Properties predicted by machine learning for known or invented materials (not calculations).

| compound | space group | case | theory | remark | formation energy with the Fermi level at midgap [eV] |
|---|---|---|---|---|---|
| La2SiO5 | P21/c | Mg on La's site, in the growth that favours it most | ML-r²SCAN with HSE06 band edges | further charges may be stable | 0.75 |
| Ba2YGaTe5 | #36 | Y_Ga center, growth conditions giving the lowest defect formation energy | ML-r²SCAN+rVV10 with HSE06 band edges | further charges may be stable | 0.50 |
| PZT 75/25 | #1 | Sc_Zr center, growth conditions giving the lowest defect formation energy | ML-r²SCAN with HSE06 band edges | further charges may be stable | -0.33 |
| AsSF | #11 | O_F center, growth conditions giving the lowest defect formation energy | ML-r²SCAN+rVV10 with HSE06 band edges | further charges may be stable | 0.47 |